These calculated values have been blurred a little, so none is exact

Calculations on the Zr_Ti–V_Ti complex, q = -4 in TiO2 (anatase) with approximate r2SCAN (remark: The r2SCAN search in 96 sites also met a path whose top is at only about 2.0 eV) yield a kinetic barrier to long-range diffusion (in all three dimensions) of 2.38 eV.
With approximate HSE06, we obtain for Zr on interstitial sites in charge state +4 in Y3Al5O12 (garnet) (remark: In r2SCAN a form with the displaced host atom further from the guest, or the host further rearranged, lies up to 0.2 eV below the lowest compact form) a migration barrier (in all three dimensions) of 2.32 eV.
Calculations on interstitial nickel diffusion in Y2O3 in Ia-3 (bixbyite, charge +2, unpaired electrons: 2) with approximate r2SCAN yield an energy barrier for diffusion (excluding formation) (in all three dimensions) of 1.47 eV.
Calculations on Ni(Zn) diffusing via V(Zn) in charge state -2 in ZnSe (zinc-blende, unpaired electrons: 2) with approximate r2SCAN yield a long-range migration barrier (in all three dimensions) of 0.95 eV.